Estimated by a model fitted to DFT

{"formula": "ZnSe", "sg": "F-43m, #216", "case": "interstitial Be diffusion, zinc-blende, neutral", "xc": "surrogate r2SCAN meta-GGA", "migration barrier [eV]": 0.76}
{"formula": "Cu2O", "sg": "Pn-3m, #224", "case": "interstitial B diffusion, cuprite, +1 charge state", "xc": "ML-predicted HSE06 hybrid DFT", "migration barrier [eV]": 1.16}
{"formula": "HfO2", "sg": "P21/c, #14", "case": "diffusion of the Cd_Hf-Vac_Hf complex, monoclinic, -6 charge state", "xc": "ML-estimated r2SCAN meta-GGA", "migration barrier [eV]": 2.36}
{"formula": "ZnTe", "sg": "F-43m, #216", "case": "interstitial Pt diffusion, zinc-blende, +1 charge state", "xc": "estimated r2SCAN meta-GGA", "migration barrier [eV]": 0.39}
{"formula": "AlN", "sg": "P63mc", "case": "Ge migration by the interstitial mechanism, wurtzite, charge +2", "xc": "surrogate r2SCAN meta-GGA", "migration barrier [eV]": 1.06}
{"formula": "ZnS", "sg": "F-43m, #216", "case": "interstitial Pd diffusion, zinc-blende, +3 charge state", "xc": "ML-HSE06 hybrid DFT", "migration barrier [eV]": 0.89}
{"formula": "BeO", "sg": "P63mc, #186", "case": "interstitial In diffusion, wurtzite, +3 charge state", "xc": "ML-estimated r2SCAN meta-GGA", "migration barrier [eV]": 1.82}
{"formula": "Al2O3", "sg": "R-3c, #167", "case": "interstitial N diffusion, corundum, -1 charge state", "xc": "estimated r2SCAN meta-GGA", "migration barrier [eV]": 1.94}
{"formula": "WS2", "sg": "P63/mmc, #194", "case": "interstitial Ga diffusion, bulk 2H, +1 charge state", "xc": "estimated HSE06 hybrid DFT", "migration barrier [eV]": 1.35}
{"formula": "TaN", "sg": "P-6m2", "case": "Se migration by the vacancy mechanism, WC-type, on N's site, paired with a vacancy of N", "xc": "ML-r2SCAN meta-GGA", "migration barrier [eV]": 5.21}
{"formula": "Ge", "sg": "Fd-3m, #227", "case": "interstitial Br diffusion, diamond-cubic, -1 charge state", "xc": "ML-predicted r2SCAN meta-GGA", "migration barrier [eV]": 1.18}
{"formula": "GaP", "sg": "F-43m, #216", "case": "diffusion of the Si_Ga-Vac_Ga complex, zinc-blende, -2 charge state", "xc": "estimated HSE06 hybrid DFT", "migration barrier [eV]": 2.61}
{"formula": "SnO2", "sg": "P42/mnm, #136", "case": "interstitial Hf diffusion, rutile, +3 charge state", "xc": "ML-r2SCAN meta-GGA", "migration barrier [eV]": 1.3}
{"formula": "InP", "sg": "F-43m, #216", "case": "interstitial N diffusion, zinc-blende, +2 charge state", "xc": "estimated r2SCAN meta-GGA", "migration barrier [eV]": 1.51}
{"formula": "YF3", "sg": "Pnma, #62", "case": "interstitial Pd diffusion, orthorhombic, +2 charge state", "xc": "ML-predicted r2SCAN meta-GGA", "migration barrier [eV]": 1.81}
{"formula": "TiO2", "sg": "I41/amd, #141", "case": "interstitial Fe diffusion, anatase, neutral", "xc": "ML-predicted r2SCAN meta-GGA", "migration barrier [eV]": 0.81}
{"formula": "GeO2", "sg": "P3121, #152", "case": "diffusion of the Br_O-Vac_O complex, α-quartz, +1 charge state", "xc": "surrogate HSE06 hybrid DFT", "migration barrier [eV]": 3.7}
{"formula": "InGaZnO4", "sg": "P2/m, #10", "case": "interstitial Ta diffusion, ordered crystalline, +2 charge state", "xc": "ML-estimated r2SCAN meta-GGA", "migration barrier [eV]": 1.09}
{"formula": "CdTe", "sg": "F-43m, #216", "case": "interstitial Ar diffusion, zinc-blende, neutral", "xc": "ML-r2SCAN meta-GGA", "migration barrier [eV]": 0.77}
{"formula": "TiC", "sg": "Fm-3m, #225", "case": "diffusion of the La_C-Vac_C complex, rock-salt", "xc": "ML-r2SCAN meta-GGA", "migration barrier [eV]": 4.99}
{"formula": "ZrO2", "sg": "P42/nmc, #137", "case": "interstitial Pd diffusion, tetragonal, +3 charge state", "xc": "estimated r2SCAN meta-GGA", "migration barrier [eV]": 2.2}
{"formula": "CaF2", "sg": "Fm-3m, #225", "case": "diffusion of the Ta_Ca-Vac_Ca complex, fluorite-type, -2 charge state", "xc": "ML-predicted r2SCAN meta-GGA", "migration barrier [eV]": 2.46}
{"formula": "LiTaO3", "sg": "R3c, #161", "case": "interstitial Ca diffusion, rhombohedral, +2 charge state", "xc": "surrogate r2SCAN meta-GGA", "migration barrier [eV]": 1.91}
{"formula": "BAs", "sg": "F-43m, #216", "case": "diffusion of the Zr_B-Vac_B complex, zinc-blende, -2 charge state", "xc": "ML-r2SCAN meta-GGA", "migration barrier [eV]": 3.76}